Output of a DFT surrogate for materials that may not exist (not simulated directly):

## Sr2In2O5 in C2/m, Cl_O center
ML-r2SCAN with HSE06 band edges results
remark: further charges may be stable
transition level ε(0/−) measured from the VBM: 3.18 eV

## Ge2SiAs3 in C2/m, Y_As center
ML-DFT-HSE06 results
remark: further charges may be stable
transition level ε(0/−) measured from the VBM: 0.72 eV